ML estimates for real and hypothetical materials (not calculations):

Within ML-r²SCAN, monoclinic ordered P4Se2.5S2.5 (P2_1/m) is found to have an electronic permittivity by r2SCAN of 5.25.